# A fitted model's guesses for materials that may not exist (not first-principles results)

ML-r²SCAN run on SrNiCoGa2 in No. 129 finished: universal anisotropy = 0.5